Estimated by a model fitted to DFT

Q: What does surrogate r2SCAN+rVV10 give for a film of V2C(010) (Pbcn) on GaPO4(10-12) (P3_121) (remark: this method failed a lab check: work of separation)?
A: The work of interfacial separation is 3 J/m².

Q: What does surrogate r2SCAN+rVV10 give for a film of LaPt2(111) (Fd-3m) on Ag(100) (Fm-3m)?
A: The work of interfacial separation is 2.2 J/m².

Q: What does surrogate r2SCAN+rVV10 give for Ag(001) on Li2SiO3(100) (lithium metasilicate structure) (remark: this method failed a lab check: a work of adhesion's change between two substrates)?
A: The work of separation (WoS) is 0.4 J/m².

Task: estimate the surrogate r2SCAN+rVV10 result for P4/mmm CoPt(001) on Fm-3m Yb(100).
Answer: work of interfacial separation 3.5 J/m²

Q: What does surrogate r2SCAN+rVV10 give for a film of YPd3(100) (Pm-3m) on InGaP2(100) (P-4m2) [zincblende (110)] (remark: this method failed a lab check: work of separation)?
A: The work of interfacial separation is 2.6 J/m².

Q: What does surrogate r2SCAN+rVV10 give for Fm-3m Al(110) on R-3c Ni3C(10-14)?
A: The work of interfacial separation is 4.6 J/m².

Q: What does surrogate r2SCAN+rVV10 give for Fm-3m ThP(100) on P-3m1 La2O2S(0001) (remark: this method failed a lab check: work of separation)?
A: The work of interfacial separation is 1.1 J/m².

Q: What does surrogate r2SCAN+rVV10 give for a film of SmRh(100) (Pm-3m) on ScSe(100) (Fm-3m)?
A: The work of interfacial separation is 2.2 J/m².

Q: What does surrogate r2SCAN+rVV10 give for a film of Zr3Si(100) (P4_2/n) on GaN(11-20) (P6_3mc) (remark: this method failed a lab check: work of separation)?
A: The work of interfacial separation is 3.3 J/m².

Task: estimate the surrogate r2SCAN+rVV10 result for a film of W(100) (Pm-3n) on YZn(100) (Pm-3m).
Answer: work of interfacial separation 4.2 J/m²

Task: estimate the surrogate r2SCAN+rVV10 result for Pm-3m ThRh3(110) on R-3m KTbS2(10-14) (remark: this method failed a lab check: work of separation).
Answer: work of interfacial separation 1.9 J/m²

Q: What does surrogate r2SCAN+rVV10 give for a film of CuGaO2(01-12) (R-3m) on AgCuS(010) (Cmcm)?
A: The work of interfacial separation is 0.4 J/m².

Task: estimate the surrogate r2SCAN+rVV10 result for Fm-3m Ni(110) on Pm-3m TaIr3(110).
Answer: work of interfacial separation 4.2 J/m²

Q: What does surrogate r2SCAN+rVV10 give for R-3m PdCoO2(0001) on P21/c LaVO4(001) (remark: this method failed a lab check: work of separation)?
A: The work of interfacial separation is 1.6 J/m².

Task: estimate the surrogate r2SCAN+rVV10 result for a film of HfW2(111) (Fd-3m) on CaZn2P2(0001) (P-3m1) (remark: this method failed a lab check: work of separation).
Answer: work of interfacial separation 3 J/m²

Q: What does surrogate r2SCAN+rVV10 give for Hf(0001) on Ta-ended Ta2N(10−11) (ε-Fe2N structure) (remark: this method has passed no lab check, and failed one on pairs that react)?
A: The work of separation (WoS) is 4.5 J/m².